# Learned estimates of DFT results for real and hypothetical materials (not first-principles results)

Within ML-r²SCAN+rVV10, Ti(0001) on Nb-ended NbB2(0001) (aluminium diboride structure) (remark: this method failed a lab check) is found to have an interfacial work of separation of 5.19 J m⁻². Within ML-r²SCAN+rVV10, CuAu(101) on NaTaO3(010) (orthorhombic perovskite structure) (remark: this method failed a lab check) is found to have an interfacial work of separation of 0.59 J m⁻². Within ML-r²SCAN+rVV10, Pd(001) on YOF(0001) (rhombohedral oxyfluoride structure) (remark: this method failed a lab check) is found to have an interfacial work of separation of 0.61 J m⁻². Within ML-r²SCAN+rVV10, the AlF3(10−10) (rhombohedral trifluoride structure)/K(110) interface (remark: this method failed a lab check) is found to have an interfacial work of separation of 0.59 J m⁻².